Machine-learning estimates, not calculations

ML-r2SCAN+rVV10 run on P6₃/mmc Ti(0001) covered by Fm3̄m Pt(110) finished: work of separation W_sep = 6.48 J/m2